formula & space group & system & method & remark & result \\
\hline
RhZr₃S₆ (0001) surface & R3̄ & - & ML-r2SCAN+rVV10 & - & work function 4.82 eV \\
K₃La₂AcS₆ & C2/m & - & ML-HSE06 & - & predicted band gap 3.60 eV \\
BaZrPt₂Sb₂ & P3̄m1 & - & ML-r2SCAN+rVV10 & - & plasma frequency 2.53 eV \\
SrLi₈CaY₂P₆ & I4₁/a & - & ML-r2SCAN+rVV10 & - & energy of formation -1.15 eV per atom \\
C₄H₈AgCrO₄S₂ & P2₁/c & - & ML-r2SCAN+rVV10 & - & predicted band gap 2.47 eV \\
AlGaN₂ (0001) covered by Ti₂AlN & - & - & ML-r2SCAN & - & interface energy -2.01 J/m² \\
BaMo2TeO9 & P21 & interstitial O & ML-HSE06 & further charges may be stable & transition level above valence band (+1/0) 1.39 eV \\
CuZn (110)/rutile-type TiO₂ (110) & - & - & ML-r2SCAN+rVV10 & this method failed a lab check & work of separation 1.07 J/m² \\